At the ML-HSE06+SOC level, GaAs0.875Sb0.125/In0.3125Ga0.6875P0.9375Sb0.0625 on Ge(110) (remark: this method failed a lab check) shows a band offset VBM(GaAs$_{0.875}$Sb$_{0.125}$) − VBM(In$_{0.3125}$Ga$_{0.6875}$P$_{0.9375}$Sb$_{0.0625}$) of 0.48 eV.
According to ML-HSE06+SOC, the junction between Hg$_{0.1875}$Mg$_{0.8125}$S$_{0.3125}$Se$_{0.6875}$ and InP, coherently strained to (110)-oriented InP (remark: this method failed a lab check) has a band offset VBM(Hg$_{0.1875}$Mg$_{0.8125}$S$_{0.3125}$Se$_{0.6875}$) − VBM(InP) of -1.00 eV.
At the ML-HSE06+SOC level, the junction between Cd$_{0.3125}$Hg$_{0.6875}$Te and Zn$_{0.0625}$Cd$_{0.8125}$Mg$_{0.125}$Te, coherently strained to (001)-oriented CdTe (remark: this method failed a lab check) shows a band offset VBM(Hg$_{0.6875}$Cd$_{0.3125}$Te) − VBM(Zn$_{0.0625}$Cd$_{0.8125}$Mg$_{0.125}$Te) of 0.40 eV.
According to ML-HSE06+SOC, In0.1875Ga0.8125Sb/In0.4375Al0.5625As0.9375Sb0.0625 on AlSb(110) (remark: this method failed a lab check) has a band offset VBM(In$_{0.1875}$Ga$_{0.8125}$Sb) − VBM(In$_{0.4375}$Al$_{0.5625}$As$_{0.9375}$Sb$_{0.0625}$) of 0.64 eV.
According to ML-HSE06+SOC, the junction between In$_{0.5}$Al$_{0.1875}$Ga$_{0.3125}$As and In$_{0.125}$Al$_{0.875}$As$_{0.6875}$P$_{0.3125}$, coherently strained to (001)-oriented Al$_{0.4375}$Ga$_{0.5625}$P (remark: this method failed a lab check) has a band offset VBM(In$_{0.5}$Al$_{0.1875}$Ga$_{0.3125}$As) − VBM(In$_{0.125}$Al$_{0.875}$As$_{0.6875}$P$_{0.3125}$) of 0.70 eV.
At the ML-HSE06+SOC level, the junction between Al$_{0.0625}$In$_{0.9375}$As and In$_{0.625}$Al$_{0.375}$As$_{0.25}$P$_{0.75}$, coherently strained to (110)-oriented GaSb (remark: this method failed a lab check) shows a band offset VBM(In$_{0.9375}$Al$_{0.0625}$As) − VBM(In$_{0.625}$Al$_{0.375}$As$_{0.25}$P$_{0.75}$) of 0.20 eV.
According to ML-HSE06+SOC, AlAs/In0.5Ga0.5As0.3125P0.6875 on AlSb(001) (remark: this method failed a lab check) has a band offset VBM(AlAs) − VBM(In$_{0.5}$Ga$_{0.5}$As$_{0.3125}$P$_{0.6875}$) of -0.22 eV.
At the ML-HSE06+SOC level, In0.5Al0.0625Ga0.4375As/In0.25Al0.75As0.25Sb0.75 on InP(001) (remark: this method failed a lab check) shows a band offset VBM(In$_{0.5}$Al$_{0.0625}$Ga$_{0.4375}$As) − VBM(In$_{0.25}$Al$_{0.75}$As$_{0.25}$Sb$_{0.75}$) of -0.47 eV.